| Formula | Symmetry | Case | Method | Thermal diffusivity α (lattice only) [mm²/s] |
|---|---|---|---|---|
| K<sub>8</sub>Re<sub>3</sub>SeCl<sub>24</sub> | P1 | at 300 K | ML-r²SCAN+rVV10 | 0.28 |
| Ca<sub>2</sub>Sc<sub>2</sub>O<sub>5</sub> | Fmmm | at 300 K | ML-DFT-r2SCAN | 2.0 |
| ZnBiInS<sub>4</sub> | Imma | at 300 K | ML-DFT-r2SCAN | 1.6 |
| Y2RaO4 | #62 | calculated at 300 K | ML-DFT-r2SCAN | 2.4 |
| Al2FeCo3F18 | P63mc | at 300 K | ML-r²SCAN+U | 1.3 |
| Al<sub>2</sub>SbAs | I-42d | at 300 K | ML-r²SCAN+rVV10 | 29 |
| SrBe3Pt4O12 | Im-3 | at 300 K | ML-DFT-r2SCAN | 9 |
| Li3Tm3SiGe2O12 | P-1 | at 300 K | ML-DFT-r2SCAN | 1.3 |
| Ba<sub>2</sub>TiO(PO<sub>4</sub>)<sub>2</sub> | Cc | at 300 K | ML-DFT-r2SCAN | 0.8 |
| Mg<sub>6</sub>O<sub>5</sub>S | C2/m | at 300 K | ML-DFT-r2SCAN | 5 |
| Ba<sub>3</sub>Li<sub>6</sub>SiSn<sub>2</sub>S<sub>12</sub> | P1 | at 300 K | ML-DFT-r2SCAN | 0.8 |
| CdV(PO<sub>4</sub>)<sub>2</sub> | P2<sub>1</sub>/m | at 300 K | ML-r²SCAN+U | 1.6 |
| In3AlP4 | P-43m | at 300 K | ML-DFT-r2SCAN | 25 |
| Ba<sub>2</sub>GaNbO<sub>6</sub> | C2/m | at 300 K | ML-DFT-r2SCAN | 1.9 |
| Cd<sub>2</sub>Al<sub>2</sub>O<sub>5</sub> | Ima2 | at 300 K | ML-DFT-r2SCAN | 1.3 |
| Sr2CaB6O12 | R-3 | at 300 K | ML-DFT-r2SCAN | 1.0 |